# Values estimated by a neural network (not simulated directly)

rhombohedral MgO3Ti [R3c, no. 161], antisite titanium on the magnesium sublattice
functional: ML-HSE
remark: further charges may be stable
transition level above valence band (0/-1): 4.6 eV

triclinic HfNa2O7Si2 [P-1, no. 2], substitutional gallium impurity at the oxygen site
functional: ML-HSE
remark: further charges may be stable
transition level above valence band (0/-1): 4.3 eV

monoclinic AgGeNiSe3 [Cc, no. 9], nickel monovacancy
functional: ML-r2SCAN with HSE06 band edges
remark: further charges may be stable
transition level above valence band (0/-1): 0.3 eV

monoclinic MgS2Sb2Se2 [C2/m, no. 12], substitutional silver impurity at the antimony site
functional: ML-r2SCAN+rVV10 with HSE06 band edges
remark: further charges may be stable
transition level above valence band (0/-1): 0.2 eV

triclinic Bi6O20P4Sr [P-1, no. 2], substitutional lithium impurity at the strontium site
functional: ML-r2SCAN with HSE06 band edges
remark: further charges may be stable
transition level above valence band (0/-1): 0.9 eV

BaLu2S4 [Cmcm], S on Ba's site
functional: ML-r2SCAN+rVV10 with HSE06 band edges
remark: further charges may be stable
transition level above valence band (0/-1): 1.3 eV

Cu4SiP8 [I41/a], Sc on P's site
functional: ML-r2SCAN with HSE06 band edges
remark: further charges may be stable
transition level above valence band (0/-1): 0.9 eV

tetragonal ordered MgSn0.5Si0.5As2 [I-4, no. 82], substitutional aluminum impurity at the magnesium site
functional: ML-r2SCAN with HSE06 band edges
remark: further charges may be stable
transition level above valence band (0/-1): 1.9 eV

orthorhombic O4Sc2Sr [Cmcm, no. 63], substitutional lithium impurity at the strontium site
functional: ML-r2SCAN with HSE06 band edges
remark: further charges may be stable
transition level above valence band (0/-1): 0.9 eV

Mg2ZnN2 [Ibam], C on N's site
functional: ML-r2SCAN with HSE06 band edges
remark: further charges may be stable
transition level above valence band (0/-1): 1.1 eV

hexagonal N2WZn [P63/mmc, no. 194], nitrogen monovacancy
functional: ML-DD-RSH-CAM
remark: further charges may be stable
transition level above valence band (0/-1): 0.4 eV

tetragonal As4Ga2MgSi [I-42m, no. 121], silicon monovacancy
functional: ML-HSE
remark: further charges may be stable
transition level above valence band (0/-1): 1.3 eV

Ag2CdSiTe2Se2 [C2], Al on Si's site
functional: ML-r2SCAN+rVV10 with HSE06 band edges
remark: further charges may be stable
transition level above valence band (0/-1): 0.1 eV

Y2O3 [Ia-3], F on O's site
functional: ML-r²SCAN
remark: further charges may be stable
transition level above valence band (0/-1): 5.4 eV

orthorhombic AgK3Te2 [Ibam, no. 72], substitutional lithium impurity at the silver site
functional: ML-r2SCAN+rVV10 with HSE06 band edges
remark: further charges may be stable
transition level above valence band (0/-1): 2.2 eV

Sr7Mg22Ti7GeN30 [Pna21], Al on Ti's site
functional: ML-HSE
remark: further charges may be stable
transition level above valence band (0/-1): 0.5 eV